Estimates for ideal, clean interfaces

According to ML-estimated r2SCAN+rVV10, P4/mbm Ta3B2(111) on Fd-3m LuIr2(111) has a work of separation of 5.42 J/m². According to ML-estimated r2SCAN+rVV10, P-4m2 AlInP2(001) [zincblende (100)] on R-3m NaLuS2(10-14) has a work of separation of 0.92 J/m². At the ML-estimated r2SCAN+rVV10 level, a Ti3InN(100) [Pm-3m]/Ga4GeO8(20-1) [C2/m] stack (remark: this method failed a lab check: work of separation) shows a work of separation of 1.11 J/m². At the ML-estimated r2SCAN+rVV10 level, a V3Si(100) [Pm-3n]/NbAs(001) [I41md] stack shows a work of separation of 5 J/m². According to ML-estimated r2SCAN+rVV10, P63/mcm Y5Ge3(0001) on P6/mmm YCu5(0001) has a work of separation of 2.67 J/m². At the ML-estimated r2SCAN+rVV10 level, CoAl(110) on top of wurtzite-structured ZnO(11−20) (remark: this method failed a lab check: a work of adhesion's change between two substrates) shows a work of separation of 1.64 J/m². According to ML-estimated r2SCAN+rVV10, P63/mmc RhTe(10-11) on Fm-3m Al(110) has a work of separation of 2.78 J/m². At the ML-estimated r2SCAN+rVV10 level, an AlSb(100) [F-43m]/CsS(101) [Immm] stack shows a work of separation of 0.75 J/m². According to ML-estimated r2SCAN+rVV10, a KI(110) [Fm-3m]/CaZn2P2(0001) [P-3m1] stack has a work of separation of 0.32 J/m². At the ML-estimated r2SCAN+rVV10 level, Fm-3m Rh(110) on Ama2 Sr2GeSe4(010) (remark: this method failed a lab check: work of separation) shows a work of separation of 1.57 J/m². According to ML-estimated r2SCAN+rVV10, a Hf3Si2(110) [P4/mbm]/Rh(111) [Fm-3m] stack has a work of separation of 5.45 J/m². At the ML-estimated r2SCAN+rVV10 level, a TbAs(100) [Fm-3m]/MgF2(101) [P42/mnm] stack (remark: this method failed a lab check: work of separation) shows a work of separation of 0.63 J/m². At the ML-estimated r2SCAN+rVV10 level, a PtAl(100) [P213]/Bi2Se3(0001) [R-3m] stack (remark: this method failed a lab check: work of separation) shows a work of separation of 0.75 J/m². According to ML-estimated r2SCAN+rVV10, a W2B(211) [I4/mcm]/AgBr(100) [Fm-3m] stack (remark: this method failed a lab check: work of separation) has a work of separation of 1.57 J/m². According to ML-estimated r2SCAN+rVV10, P4/nmm ZrSiS(001) on P2/c Lu2WO6(001) (remark: this method failed a lab check: work of separation) has a work of separation of 0.8 J/m². According to ML-estimated r2SCAN+rVV10, Fe(110) on top of In2O3(11−20) (corundum type) (remark: this method failed a lab check: a work of adhesion's change between two substrates) has a work of separation of 2.47 J/m². According to ML-estimated r2SCAN+rVV10, Fm-3m ScB12(100) on F-43m BN(100) (remark: this method failed a lab check: work of separation) has a work of separation of 5.94 J/m². According to ML-estimated r2SCAN+rVV10, a WN(0001) [P-6m2]/CuAu3(111) [Pm-3m] stack has a work of separation of 4.35 J/m². According to ML-estimated r2SCAN+rVV10, a NbAs2(001) [C2/m]/HfRu(110) [Pm-3m] stack has a work of separation of 3.59 J/m². At the ML-estimated r2SCAN+rVV10 level, a BaF2(111) [Fm-3m]/MgTe(10-10) [P63mc] stack shows a work of separation of 0.81 J/m². At the ML-estimated r2SCAN+rVV10 level, a Si3N4(0001) [P63/m]/TlErS2(0001) [R-3m] stack shows a work of separation of 0.64 J/m². According to ML-estimated r2SCAN+rVV10, Fm-3m Co(110) on Fm-3m Al(110) has a work of separation of 4.12 J/m². According to ML-estimated r2SCAN+rVV10, a ZrN(100) [Fm-3m]/Mn2Au(103) [I4/mmm] stack has a work of separation of 1.99 J/m². At the ML-estimated r2SCAN+rVV10 level, a NiSi(011) [Pnma]/ScPt3(100) [Pm-3m] stack shows a work of separation of 4.1 J/m². According to ML-estimated r2SCAN+rVV10, Fd-3m LaPt2(110) on Pm-3m SrTiO3(110) (remark: this method failed a lab check: work of separation) has a work of separation of 1.63 J/m². At the ML-estimated r2SCAN+rVV10 level, Mo(110) on NiGe(011) (MnP structure) (remark: this method has passed no lab check, and failed one on pairs that react) shows a work of separation of 3.43 J/m². According to ML-estimated r2SCAN+rVV10, a Ti5Si3(10-10) [P63/mcm]/RbLuSe2(0001) [R-3m] stack (remark: this method failed a lab check: work of separation) has a work of separation of 0.45 J/m². At the ML-estimated r2SCAN+rVV10 level, Pm-3n Nb3Te(110) on P4/mbm Nb3Si2(100) shows a work of separation of 4.6 J/m². According to ML-estimated r2SCAN+rVV10, Ce(111) on top of orthorhombic perovskite-structured LaScO3(100) (remark: this method failed a lab check: a work of adhesion's change between two substrates) has a work of separation of 1.72 J/m². According to ML-estimated r2SCAN+rVV10, a Ba2MgWO6(100) [Fm-3m]/Ba2ZnO3(001) [C2/c] stack has a work of separation of 1.95 J/m². At the ML-estimated r2SCAN+rVV10 level, a HfSi2(010) [Cmcm]/Tl(10-10) [P63/mmc] stack shows a work of separation of 1.73 J/m². At the ML-estimated r2SCAN+rVV10 level, a Pd2B(110) [Pnnm]/HfS2(0001) [P-3m1] stack (remark: this method failed a lab check: work of separation) shows a work of separation of 0.91 J/m².